Predictions of a model fitted to DFT (not first-principles results)

## Fr2NdPdPtF12 (P-1)
ML-r2SCAN0 results
remark: 4f moments left out
net magnetic moment μ: 0.004 μB per atom

## Ca₃Ga₂F₁₂ (Ia3̄d)
ML-r²SCAN results
net magnetic moment μ: 0.000 μB per atom

## Mg₃WN₄ (I4̄2m)
ML-HSE results
net magnetic moment μ: 0.000 μB per atom

## NaYHf₂O₆ (Imm2)
ML-r2SCAN+rVV10 results
net magnetic moment μ: 0.000 μB per atom

## TlCuZrSeS₂ (P1̄)
ML-r²SCAN results
net magnetic moment μ: 0.000 μB per atom

## TaNb₂Ge₃Bi₂RhO₁₅ (P1̄)
ML-r²SCAN results
net magnetic moment μ: 0.000 μB per atom

## Y₃AuGa₃ (C2/m)
ML-GGA-PBEsol results
net magnetic moment μ: 0.002 μB per atom

## strontium monogermanide (SrGe) (I4₁/a)
ML-r²SCAN results
net magnetic moment μ: 0.000 μB per atom

## Lu5W2O12 (C2/m)
ML-PBE0 results
net magnetic moment μ: 0.001 μB per atom

## Gd₆As₄O₁₅ (C222₁)
ML-r²SCAN results
net magnetic moment μ: 0.000 μB per atom

## CaAg5 (P6/mmm)
ML-r²SCAN results
net magnetic moment μ: 0.000 μB per atom

## LaPd4Hf (F-43m)
ML-r²SCAN results
net magnetic moment μ: 0.000 μB per atom

## IInS₄ (P2/m)
ML-r²SCAN results
net magnetic moment μ: 0.000 μB per atom

## ZrTa2Te7 (R-3m)
ML-r2SCAN+rVV10 results
net magnetic moment μ: 0.000 μB per atom

## K₁₆TiGe₇O₂₄ (P1)
ML-HSE results
net magnetic moment μ: 0.000 μB per atom

## Sr₂FeInO₆ (P1̄)
ML-r²SCAN results
net magnetic moment μ: 0.000 μB per atom